1. Sc2(GeN2)3 (R-3c, No. 167), V_N⁰, μ_N at the N-rich limit: ML-DFT-r2SCAN formation energy 2.27 eV
2. CaZr6Al2Si4O24 (P2_1, No. 4): ML-DFT-r2SCAN bulk modulus 161 GPa
3. Sc2HgGeTe5 (Pm, No. 6): ML-DFT-HSE06 estimated band gap 0.68 eV
4. Be15PuO16 (Cm, No. 8): ML-DFT-r2SCAN estimated band gap 0.62 eV
5. calcium metaplumbate (CaPbO3) (R-3, No. 148), V_O⁰, μ_O at the O-rich limit: ML-DFT-r2SCAN formation energy 2.46 eV
6. Ti4CuC3 (C2/m, No. 12): ML-DFT-r2SCAN formation energy -0.72 eV/atom
7. Na2BeGeO4 (P3m1, No. 156): ML-DFT-r2SCAN estimated band gap 3.92 eV
8. neptunium(IV) bromide (NpBr4) (I4_1/amd, No. 141): ML-r2SCAN+rVV10 and HSE06 electronic permittivity 4.55
9. germanium(II) telluride (GeTe) (Pnma, No. 62): ML-r2SCAN+D4 mean lattice thermal conductivity with one isotope of each element at 300 K by the Boltzmann equation in r2SCAN 3.3 W/(m K)
10. Zr4Cu2AuZn8 (I-42m): ML-r2SCAN+rVV10 estimated band gap 0.00 eV
11. Ibam Na3AgO2(110) on Pnnm RuP2(101): ML-r2SCAN+rVV10 (remark: this method failed a lab check) work of separation 1.57 J/m²
12. LaAl0.5Sc0.5O3/sodium antimonate heterojunction (substrate: Ba0.5Sr0.5TiO3(001)): an ML model of a dielectric-dependent hybrid+SOC (remark: this method failed a lab check) hole barrier from the first layer into the second 0.55 eV
13. ZnTiTeO5 (Pmma, No. 51): ML-r2SCAN+rVV10 formation energy -2.06 eV/atom
14. platinum (111) contact to 1L-InSe: ML-r2SCAN+rVV10 with HSE06 band edges (remark: this method failed a lab check) electron barrier 0.65 eV
15. Ca3Ag4Al4 (I-43m, No. 217): ML-DFT-r2SCAN formation energy -0.26 eV/atom
16. aluminium(II) oxide (AlO) (Pnnm, No. 58), Ru_Al: an ML model of the study of a defect (r2SCAN, against HSE06's band edges) (remark: further charges may be stable) defect's formation energy in mid-gap, under the growth that favours it 3.66 eV
17. BaZr2O5 (Pnma): ML-DFT-r2SCAN hole mass 5.2 m_e
18. strontium gallate (SrGa2O4) (P2_1/c, No. 14), Pm_Sr: ML-DFT-HSE06 (remark: further charges may be stable; 4f levels left out) transition level above valence band (+1/0) 4.77 eV
19. LiHfON (P4/mmm, No. 123): ML-DFT-r2SCAN static dielectric constant 76
20. amorphous Si26As15S59: ML-r2SCAN+D3 (remark: a learned potential made the glass) formation energy -0.46 eV/atom
21. Sc4TaN5 (R-3m, No. 166): ML-r2SCAN, quasi-harmonic to first order mean linear thermal expansion at 300 K by r2SCAN 7.5 10⁻⁶/K
22. CsMgScSe2S (Cm, No. 8): ML-r2SCAN+rVV10 static dielectric constant 11.9
23. Bi2Te2S (0001)/calcium pyrovanadate (001) heterostructure: ML-r2SCAN+rVV10 with HSE06 band edges valence offset (film less substrate) 2.46 eV
24. Mg4Ta2O9 (P21/c), Ta on Mg's site: ML-r2SCAN with HSE06 band edges (remark: further charges may be stable) transition level above valence band (+1/0) 4.89 eV